Rough figures, taken from calculations and perturbed at random

[approximate HSE06] monoclinic hafnium oxide (space group P21/c, no. 14), vacancy–calcium complex (VO–CaHf): (-/2-) charge transition level above the VBM = 5.1 eV